These calculated values have been blurred a little, so none is exact

| Formula | Case | Functional | Remark | Transition level above valence band (+2/+1) [eV] |
|---|---|---|---|---|
| baddeleyite-type HfO2 | S at a site normally held by O immediately neighbouring interstitial F | approximate HSE06 | S_O–F_i can rearrange into a lower defect | 1.88 |